# Neural-network predictions for materials that may not exist

formula & symmetry & theory & specific surface energy [J/m²] \\
\hline
(331)-oriented cubic Ir$_4$Ni$_{21}$CoLa surface & Fm$\bar{3}$m & ML-r²SCAN & 2.18 \\